Approximate values: calculated results with some random noise added.

Method: approximate r2SCAN; property: (5+/3+) charge transition level above the VBM; structure: C on O's site next to Ta on Hf's site in HfO2 (Pca21) (remark: the host may rearrange around C_O–Ta_Hf(+5)); value: about 1.6 eV.
The short answer is that the approximate r2SCAN (−/2−) charge transition level above the VBM for a V_O-V_Sn pair in rutile SnO2 (remark: v_O–v_Sn can rearrange into a lower defect) is 1.7 eV.
As for Ge on La's site next to N on O's site in hexagonal La2O3 (P-3m1) (remark: Ge_La–N_O(+8) may not be converged; Ge_La–N_O(+6) may not be converged), the (8+/6+) charge transition level above the VBM with approximate HSE06 comes out at -0.13 eV.
What does approximate HSE06 give for the (+/−) charge transition level above the VBM of an As_Ga-O_As pair in GaAs? 1.01 eV.
With the approximate HSE06 functional, the (4+/2+) charge transition level above the VBM for a Fe_Ga-N_O pair in beta-Ga2O3 (C2/m, #12) (remark: the host may rearrange around Fe_Ga–N_O(+4); Fe_Ga–N_O(+4) may not be converged; Fe_Ga–N_O(+2) has rearranged away from the named sites; the host may rearrange around Fe_Ga–N_O(+2)) works out to 1.1 eV.
This section concerns a vacancy of Si next to interstitial H in HfSiO4 (I41/amd) (remark: the host may rearrange around v_Si–H_i(+1); the host may rearrange around v_Si–H_i(0)), whose (+/0) charge transition level above the VBM in approximate HSE06 is 2.5 eV.
Checked the approximate HSE06 (2+/+) charge transition level above the VBM for a C_Si-O_C pair in 3C-SiC and got 1.59 eV.
If you need the (0/2−) charge transition level above the VBM for O_i in beta-Si3N4 (remark: the host may rearrange around O_i(-2)), approximate HSE06 gives 2.6 eV.
As for a H_i-H_i pair in rutile TiO2 (remark: sensitive to the host's soft mode), the (2+/0) charge transition level above the VBM with approximate HSE06 comes out at about 3.38 eV.
Approximate HSE06 puts the (0/2−) charge transition level above the VBM for Ge on Si's site next to Ge on Si's site in β-Si3N4 (P63/m) at 4.44 eV.
Approximate r2SCAN (4+/3+) charge transition level above the VBM for a N_O-H_i pair in bixbyite In2O3 (Ia-3, #206) (remark: N_O–H_i(+4) may not be converged): about -0.14 eV.
In approximate HSE06, the (+/0) charge transition level above the VBM associated with a F_C-V_Si pair in 4H-SiC is 1.6 eV.
Property: (6−/8−) charge transition level above the VBM; system: N on O's site next to Ta on Hf's site in HfO2 (Pca21) (remark: some electrons of N_O–Ta_Hf(-6) may be the host's own; N_O–Ta_Hf(-6) may not be converged; some electrons of N_O–Ta_Hf(-8) may be the host's own; N_O–Ta_Hf(-8) may not be converged); approximate HSE06 value: about 6.10 eV.
Approximate r2SCAN (2+/+) charge transition level above the VBM for Si on Y's site in cubic Y2O3 (Ia-3): about -0.3 eV.
In approximate r2SCAN, the (−/2−) charge transition level above the VBM associated with a C_O-Ga_Al pair in alpha-Al2O3 (R-3c, #167) is about 4.60 eV.
The predicted (0/−) charge transition level above the VBM for Si on Hf's site next to a vacancy of O in monoclinic HfO2 (P21/c), using approximate PBE0, is about 4.50 eV.
Here the (2−/3−) charge transition level above the VBM for a Hf_Al-V_O pair in α-Al2O3 (R-3c, #167) is given by approximate PBE0 as 7.9 eV.
